Rough figures, taken from calculations and perturbed at random

approximate hybrid DFT (HSE06) gives a nitrogen substitutional on oxygen next to a titanium substitutional on magnesium in rock salt MgO a charge-state transition level (2+/+) under the CBM of 5.89 eV. approximate hybrid DFT (HSE06) predicts that potassium hopping between interstitial positions in rhombohedral LaAlO3 (+1 charge state) has a ΔEm for 3D migration of 1.49 eV. approximate hybrid DFT (HSE06) gives a fluorine substitutional on oxygen next to an interstitial hydrogen atom in bixbyite Sc2O3 an E_bind (F_O⁻ + H_i⁻ → (F_O–H_i)²⁻, > 0 is attractive) of -0.43 eV. approximate hybrid DFT (HSE06) gives a titanium substitutional on tungsten in tungstenite (WS2) (space group P63/mmc, no. 194) a charge-state transition level (0/-) referenced to the VBM of 0.03 eV. approximate hybrid DFT (HSE06) predicts that a calcium substitutional on aluminum next to a vacant aluminum site in α-Al2O3 (space group R-3c, no. 167) (remark: Ca_Al–v_Al(+2) can rearrange into a lower defect; the host may rearrange around Ca_Al–v_Al(+2); Ca_Al–v_Al(+1) can rearrange into a lower defect; a lower state of Ca_Al–v_Al(+1) may be missing; Ca_Al–v_Al can rearrange into a lower defect) has a charge-state transition level (2+/+) referenced to the VBM of 0.14 eV. approximate hybrid DFT (HSE06) gives a nitrogen substitutional on oxygen next to a vacant oxygen site in monoclinic HfO2 an E_bind (N_O⁻ + Va_O⁻ → (N_O–Va_O)²⁻, > 0 is attractive) of -0.3 eV. approximate DFT (r2SCAN) predicts that Fe migration by the interstitial mechanism in Si3N4 (space group P63/m) (β-phase, charge 0, unpaired electrons: 2) has a [0 0 1] migration barrier of 0.37 eV. approximate hybrid DFT (HSE06) predicts that As on Si's site next to interstitial N in 4H-SiC (space group P63mc) (remark: N_i can rearrange into a lower defect) has an E_bind (neutral defects, > 0 is attractive) of 1.93 eV.